A fitted model's guesses (not simulated directly)

In0.1875Al0.125Ga0.6875As0.5P0.5/GaAs0.1875P0.8125 on GaAs(110); ML-HSE06 + SOC (remark: this method failed a lab check); conduction-band edge of GaAs0.1875P0.8125 above that of In0.1875Al0.125Ga0.6875As0.5P0.5 -0.03 eV
orthorhombic NaH2AsO4 (space group Pna21), calculated at 300 K; ML-r2SCAN; isotopically pure κph 1.38 W/m·K
BaMgZrAlS5 (space group Cmc21); ML-r2SCAN+rVV10; predicted VBM–CBM gap 0.00 eV
R-3m RbTmO2(10-14) on I4/mmm Bi2O2Se(112); ML-r2SCAN+rVV10 with HSE06 band edges (remark: 4f levels left out); valence-band edge of RbTmO2 above that of Bi2O2Se -1.12 eV